## AuZn6Ga2 (space group Immm)
ML-r2SCAN meta-GGA results
imaginary dielectric function ε2 (interband only) at 1.25 eV: 27.2

## AgNiZn2 (space group I-42m)
ML-r2SCAN meta-GGA results
imaginary dielectric function ε2 (interband only) at 1.25 eV: 12.6

## CuIr2Mg5 (space group P-31m)
ML-r2SCAN meta-GGA results
imaginary dielectric function ε2 (interband only) at 1.25 eV: 27.1

## RuRh6Ga (space group P4/mmm)
ML-r2SCAN meta-GGA results
imaginary dielectric function ε2 (interband only) at 1.25 eV: 78

## Mn2Co3 (space group I4/mmm)
ML-r2SCAN meta-GGA results
imaginary dielectric function ε2 (interband only) at 1.25 eV: 26.2

## ScNi2Ge2 (space group I4/mmm)
ML-r2SCAN meta-GGA results
imaginary dielectric function ε2 (interband only) at 1.25 eV: 16.0

## Sr3La3Bi (space group P63/m)
ML-r2SCAN meta-GGA results
imaginary dielectric function ε2 (interband only) at 1.25 eV: 23.4

## Sr3ScNi2As6 (space group C2/m)
ML-r2SCAN+rVV10 results
imaginary dielectric function ε2 (interband only) at 1.25 eV: 15.2

## Au2CuGe (space group Imm2)
ML-r2SCAN meta-GGA results
imaginary dielectric function ε2 (interband only) at 1.25 eV: 38.3

## CoRh2Ir8 (space group C2/m)
ML-r2SCAN meta-GGA results
imaginary dielectric function ε2 (interband only) at 1.25 eV: 70

## WRu2Pt4 (space group C2/m)
ML-r2SCAN meta-GGA results
imaginary dielectric function ε2 (interband only) at 1.25 eV: 65

## NbRhB3 (space group Cmcm)
ML-r2SCAN meta-GGA results
imaginary dielectric function ε2 (interband only) at 1.25 eV: 31.7

## NiIrTe (space group Pnma)
ML-r2SCAN meta-GGA results
imaginary dielectric function ε2 (interband only) at 1.25 eV: 31.8

## NiCuAl2 (space group Cmcm)
ML-r2SCAN meta-GGA results
imaginary dielectric function ε2 (interband only) at 1.25 eV: 12.2

## Al7GaTc4Ag3Pd3 (space group Pmm2)
ML-r2SCAN meta-GGA results
imaginary dielectric function ε2 (interband only) at 1.25 eV: 23.3

## FeRhMgSn (space group Immm)
ML-r2SCAN meta-GGA results
imaginary dielectric function ε2 (interband only) at 1.25 eV: 29.8

## ZrInSe (space group C2/m)
ML-r2SCAN+rVV10 results
imaginary dielectric function ε2 (interband only) at 1.25 eV: 18.5

## Ti3Al4Co2Sb (space group P-3m1)
ML-r2SCAN meta-GGA results
imaginary dielectric function ε2 (interband only) at 1.25 eV: 30.9

## Tb3SiC (space group Pm-3m)
ML-r2SCAN meta-GGA results
imaginary dielectric function ε2 (interband only) at 1.25 eV: 14.5

## ordered Ba2.5Sr0.5Sn2 (space group P4/mmm)
ML-r2SCAN meta-GGA results
imaginary dielectric function ε2 (interband only) at 1.25 eV: 17.7

## BaSrAl10Ni10Ru4 (space group Cmcm)
ML-r2SCAN meta-GGA results
imaginary dielectric function ε2 (interband only) at 1.25 eV: 30.1

## Sc3Ni2Ge4 (space group C2/m)
ML-r2SCAN meta-GGA results
imaginary dielectric function ε2 (interband only) at 1.25 eV: 23.2

## Nb2MoC6 (space group P6/mmm)
ML-r2SCAN meta-GGA results
imaginary dielectric function ε2 (interband only) at 1.25 eV: 26.4

## Zr4C2SiS (space group P-6m2)
ML-r2SCAN meta-GGA results
imaginary dielectric function ε2 (interband only) at 1.25 eV: 26.4

## TiNbMoAl (space group P4mm)
ML-r2SCAN meta-GGA results
imaginary dielectric function ε2 (interband only) at 1.25 eV: 39.6

## Mg2Cu18Ag4PdAu2 (space group P3m1)
ML-r2SCAN meta-GGA results
imaginary dielectric function ε2 (interband only) at 1.25 eV: 14.5

## HoCoB4 (space group Pbam)
ML-r2SCAN meta-GGA results
imaginary dielectric function ε2 (interband only) at 1.25 eV: 18.6

## Sc9Ti2AlZn6Si14 (space group C2/m)
ML-r2SCAN meta-GGA results
imaginary dielectric function ε2 (interband only) at 1.25 eV: 29.3

## Ir2MoIn (space group P4/mmm)
ML-r2SCAN meta-GGA results
imaginary dielectric function ε2 (interband only) at 1.25 eV: 34.2

## HfCrS2 (space group P-3m1)
ML-r2SCAN meta-GGA results
imaginary dielectric function ε2 (interband only) at 1.25 eV: 22.7

## SrTi8Al2Sn3O6 (space group P2/m)
ML-r2SCAN meta-GGA results
imaginary dielectric function ε2 (interband only) at 1.25 eV: 18.8

## AsPt3 (space group Pm-3m)
ML-r2SCAN meta-GGA results
imaginary dielectric function ε2 (interband only) at 1.25 eV: 21.1